Estimates, from a fitted model

# ML-estimated bulk modulus [GPa]; ML-estimated melting point [kelvin]; ML-estimated Debye temperature [K]; ML-estimated volume per atom [Å³]; ML-estimated thermal conductivity λ [W/(m K)]
Ni2Al is 172 1498 439 11.6 36.3
ScGa2Ir2C is 192 1602 310 14.1 4.85
SbAs4S2 is 29.0 720 222 24 1.20
Ba3Pb2O5 is 55 1432 213 20 1.10
Ba10H2P6O26 is 69 1687 333 15.5 1.83
NdSb12Pt4 is 98 1244 215 25 2.91
NdVBi2SO10 is 76 1219 307 14.0 1.18
Bi2FeMn is 44.6 966 168 22 7.2
Ca2V4AgHO13 is 74 1176 374 13.0 1.56
TiB1.8715Al0.0985 is 237 3160 1151 8.9 76
InMg2TaN4 is 147 1950 470 12.9 7.8
B4O4S3 is 14.4 551 302 16.5 7.7
HfGeSe4 is 40.4 1279 210 24 1.23
AlI is 17.5 738 172 33 1.79
KZnBr3 is 14.3 618 145 31 0.58
GdSbO4 is 147 2047 407 13.1 5.7
SbS is 26.8 866 202 25 1.44
VB4 is 241 2438 1155 7.7 54
NaSr3CaHfF13 is 69 1264 357 14.0 1.59
trigonal As2Pd3S8 (P-3m1) is 18.1 830 186 22 3.84
Sr9Ge4 is 30.3 1426 218 34 0.83
Sr3Lu4Sb3N3O12 is 82 1524 310 15.5 2.00
Cr2O0.2Ga0.8C is 192 1590 536 10.9 5.3
HAg is 55 696 233 11.3 3.47